Formula & Functional & Remark & φBn [eV] \\
\hline
CuTe deposited on GaSb(110) & ML-r2SCAN with HSE06 band edges & this method failed a lab check & 0.4 \\